ML-r2SCAN+U predicts that Ra2SrMoO6 [I4/m, No. 87] (remark: without LO-TO splitting) has a maximum zone-center phonon frequency (no LO-TO splitting) of 780 cm-1.

ML-r²SCAN predicts that amorphous Hf73Fe27 oxide (remark: a learned potential made the glass) has a DC dielectric constant of 18.7.

ML-r²SCAN predicts that a-Al0.93Hf0.07O1.53 (remark: a learned potential made the glass) has a DC dielectric constant of 9.3.

ML-r²SCAN predicts that RuPd2Al2Pb [I4mm, No. 107] has an elastic shear modulus of 48.3 GPa.

ML-r2SCANh gives Li2Ba2NpS5 [C2/m, No. 12] an ε∞ of 4.86.

ML-r2SCAN+rVV10 gives amorphous Si46Mg28P26 oxide (remark: a learned potential made the glass) an E_form of -2.83 eV atom⁻¹.

ML-r²SCAN gives the (041) Y5FeAg2 surface [Pbam, No. 55] a γ_surf of 1.02 J/m2.

ML-r2SCAN+rVV10 predicts that P4/nmm NdSF(001) on Fm-3m Cs2TeCl6(100) (remark: this method failed a lab check) has an interface separation energy of 0.18 J/m2.

ML-HSE06 gives TlCuCrTe2S5 [P-1] an estimated band gap Eg of 0.98 eV.

ML-r2SCAN with HSE06 band edges gives VRh3 on InAlP2(110) (remark: this method failed a lab check) an n-SBH of 1.10 eV.

ML-HSE06 predicts that PrCuF6 [R-3, No. 148] has an ε∞ of 2.63.

ML-r²SCAN gives a single Co ↔ Sn site swap in Y4GaCo17Sn2 [R-3m, No. 166] (charge: 0) a close anti-site pair energy of 0.48 eV.

ML-r2SCAN+U predicts that Ba3Nb2GaO9 [P-3m1] (remark: without LO-TO splitting) has a maximum zone-center phonon frequency (no LO-TO splitting) of 750 cm-1.

ML-r2SCAN+rVV10 gives nickel(001) on beryllium oxide (11−20) (remark: this method failed a lab check) a work of interfacial separation per unit area of 1.09 J/m2.

ML-r²SCAN gives CaAlInSnO6 [R-3, No. 148] (300 K) a monoisotopic lattice thermal conductivity of 9.0 W m-1 K-1.

ML-r2SCAN+rVV10 gives amorphous Si57Al35B8 oxynitride with 34% N (remark: a learned potential made the glass) an E_form of -2.29 eV atom⁻¹.

ML-r2SCAN+rVV10 with HSE06 band edges gives a PaIr3(100) contact to Mg3NF3(100) (remark: this method failed a lab check) an n-SBH of 2.72 eV.

an ML model of the study of adsorption in HSE06 (starting from r2SCAN's structures) gives the (110) Re8RuOs surface [C2, No. 5] a N adsorption energy (HSE06) of -1.55 eV.

ML-r²SCAN predicts that the (0001) surface of Tl3MoO6 [R-3] has an ionization potential (IP) of 5.21 eV.

ML-r2SCAN+rVV10 gives the (11-1) surface of GeS5 [P1] an ionization potential (IP) of 6.05 eV.

ML-HSE06 predicts that RaGeO3 [P212121, No. 19] has an estimated band gap Eg of 5.19 eV.

ML-r2SCAN with hybrid band edges predicts that the interface between a-Zr0.7Sn0.3O2 and 4H-SiC (remark: a learned potential made the glass; this method failed a lab check) has a conduction-edge offset (Zr0.7Sn0.3O2 relative to 4H-SiC) of -0.29 eV.

ML-r2SCAN+rVV10 gives Ce5H10ZnO6 [P21, No. 4] a bulk modulus B0 of 90 GPa.

an ML model of a dielectric-dependent hybrid + spin-orbit coupling gives the strontium zirconate–KNb0.5Sb0.5O3 heterointerface on a (001) K0.5Ag0.5NbO3 substrate (remark: this method failed a lab check) a band offset CBM(KNb0.5Sb0.5O3) − CBM(SrZrO3) of -1.36 eV.

ML-r²SCAN predicts that the (100) Ba21Zn3Sn8O8 surface [P-4m2, No. 115] has a γ_surf of 0.49 J/m2.

ML-r²SCAN predicts that Rh2Ge deposited on H-terminated diamond(111) has an interface energy of 0.34 J/m2.

ML-r²SCAN predicts that a-Al0.72Zr0.18Ti0.1O1.64 (remark: a learned potential made the glass) has a DC dielectric constant of 12.6.

ML-r2SCAN+rVV10 predicts that Sr5Ge2H5I9 [P43212] has an estimated band gap Eg of 3.04 eV.

ML-r²SCAN predicts that Sn4YCa8 [R-3m, No. 166] has an elastic shear modulus of 21.5 GPa.

ML-r2SCAN+rVV10 with HSE06 band edges predicts that cadmium(0001) on BaO-terminated barium titanate (001) has an n-SBH of 1.35 eV.

ML-r²SCAN gives the (001) NiPd surface [I41/amd, No. 141] a work function of 4.71 eV.

ML-HSE06 predicts that the (011) barium tetratitanate surface [Pmmn, No. 59] (from the bulk band edges) has an ionization potential (IP) of 7.45 eV.